Machine-learning estimates, not calculations

## R-3c Ti2O3(01-12) on I41/amd Sn(100)
ML-estimated r2SCAN+rVV10 results
ideal work of separation: 0.9 J m⁻²